Output of a DFT surrogate for known or invented materials (not first-principles results)

[ML-r2SCAN] Y2TeP6O21 (P1): modulus of elasticity in tension = 66 GPa
[ML-r²SCAN+rVV10] gallium antimonate (GaSbO4) (P21/c): modulus of elasticity in tension = 285 GPa
[ML-r2SCAN] ordered TiGe0.75Si0.25 (Pm): modulus of elasticity in tension = 211 GPa
[ML-r²SCAN+rVV10] Rb4Sn (R-3m): modulus of elasticity in tension = 10.6 GPa